Estimated by a model fitted to DFT

At the ML-predicted HSE06 level, Te replacing O complexed with In replacing Y (TeO–InY) in cubic Y2O3 shows a binding energy Eb (> 0 is attractive) for In_Y⁰ + Te_O⁴⁺ -> (In_Y–Te_O)⁴⁺ of 1.07 eV.